Machine-learning estimates, not calculations

ML-predicted r2SCAN+rVV10 run on Re(0001)/ScN(001) stack (remark: this method failed its lab check) finished: W_sep = 2.06 J m-2
ML-predicted r2SCAN+rVV10 run on cubic TiN(100) on orthorhombic Ni3B(010) finished: W_sep = 3.01 J m-2
ML-predicted r2SCAN+rVV10 run on orthorhombic NbB(010) on γ′-Cu3Al(001) finished: W_sep = 3.79 J m-2
ML-predicted r2SCAN+rVV10 run on α-Ti2Se(010) on hexagonal PtSn(10-11) finished: W_sep = 2.94 J m-2
ML-predicted r2SCAN+rVV10 run on zinc-blende ZnTe(110) on tetragonal ZnP2(001) finished: W_sep = 0.29 J m-2
ML-predicted r2SCAN+rVV10 run on hexagonal PtSn(10-11) on trigonal La2O3(0001) (remark: this method failed a lab check: work of separation) finished: W_sep = 1.02 J m-2
ML-predicted r2SCAN+rVV10 run on Pm-3m BaNbO3(100) on C2/m TiO(201) finished: W_sep = 2.78 J m-2
ML-predicted r2SCAN+rVV10 run on tetragonal CoPt(101) on tetragonal NbTe4(111) finished: W_sep = 1.86 J m-2